Please note that all values here are machine-learned estimates of the indicated method's results, not actual calculations or measurements. Some random noise has been added.

The binding energy E_b (energy released on pairing) for neutral defects obtained with ML-predicted HSE06 for Si on S's site next to interstitial Cr in zinc-blende ZnS (F-43m) is 4.7 eV.
This section concerns Ta_In-Na_Ga in InGaZnO4 (No. 10, alloy with ordered site occupancy), whose binding energy of the complex for neutral pair from neutral constituents (isolated defects minus complex) in ML-predicted HSE06 is about 4.0 eV.
If you need the binding energy (positive if they attract) (between neutral defects) for the complex formed by Na replacing In and an Au interstitial in bixbyite In<sub>2</sub>O<sub>3</sub> (Ia-3), ML-predicted HSE06 gives 3.0 eV.
Checked the ML-predicted HSE06 pairing energy (positive if bound) for neutral defects for the P_B–Y_B complex in c-boron nitride and got 0.8 eV.
